1. RbSH in No. 11, (001) surface: ML-r2SCAN+rVV10 ionisation energy 4.64 eV
2. ZnHgS2 in No. 115, (112) surface: ML-DFT (r2SCAN) ionisation energy 6.03 eV
3. Mg3TeSe2 in No. 119, (116) surface: ML-r2SCAN+rVV10 ionisation energy 6.08 eV
4. BaSrCaCdSi2O8 in P3m1, (01-14) surface: ML-DFT (r2SCAN) ionisation energy 5.56 eV
5. K2GeTe3 in No. 14, (100) surface: ML-DFT (r2SCAN) ionisation energy 4.25 eV
6. CoAl3O6 in No. 148, (14-50) surface: ML-DFT (r2SCAN) ionisation energy 5.95 eV
7. V2Hg4O9 in No. 165, (0001) surface: ML-DFT (r2SCAN) ionisation energy 5.91 eV
8. NaErSe2 in R-3m, (10-14) surface: ML-DFT (r2SCAN) (remark: 4f levels left out) ionisation energy 5.26 eV
9. LaCo2H7 in P41212, (101) surface: ML-DFT (r2SCAN) ionisation energy 4.16 eV
10. CdCu2SiTe4 in No. 121, (111) surface: ML-DFT (r2SCAN) ionisation energy 4.97 eV
11. In2KI3 in No. 164, (01-12) surface: ML-r2SCAN+rVV10 ionisation energy 4.95 eV
12. C7H4O3Pb in No. 14, (11-2) surface: ML-r2SCAN+rVV10 ionisation energy 5.89 eV
13. CsYSe2 in P63/mmc, (10-10) surface: ML-r2SCAN+rVV10 ionisation energy 4.31 eV
14. PtZr5Ca12O24 in No. 10, (13-1) surface: ML-DFT (r2SCAN) ionisation energy 4.17 eV
15. LiBe4P3 in I4mm, (103) surface: ML-DFT (r2SCAN) ionisation energy 4.45 eV
16. SrCl2 in Pbcn, (110) surface: ML-DFT (r2SCAN) ionisation energy 7.43 eV
17. CeSr2Cs2S2I8 in No. 2, (102) surface: ML-r2SCAN+rVV10 ionisation energy 5.83 eV
18. Mg4Se3S in No. 121, (102) surface: ML-DFT (r2SCAN) ionisation energy 6.45 eV
19. AlCsO2 in No. 227, (111) surface: ML-DFT (r2SCAN) ionisation energy 3.11 eV
20. BiAsO4 in No. 65, (010) surface: ML-DFT (r2SCAN) ionisation energy 6.59 eV
21. LiTlI4 in P21/c, (011) surface: ML-r2SCAN+rVV10 ionisation energy 6.60 eV
22. Si2C2As4O13 in Pba2, (100) surface: ML-DFT (r2SCAN) ionisation energy 6.98 eV
23. V4FeCoO12 in No. 1, (1-11) surface: ML-DFT (r2SCAN) ionisation energy 5.67 eV
24. ZrRb2S4 in No. 61, (110) surface: ML-r2SCAN+rVV10 ionisation energy 4.19 eV